Output of a DFT surrogate for real and hypothetical materials (not calculations):

We ran ML-r²SCAN on W₂CoPt₉ (#123) and found that its heat of formation is -0.19 eV per atom.
We ran ML-r²SCAN on TcAgZn₂ (#123) and found that its heat of formation is 0.01 eV per atom.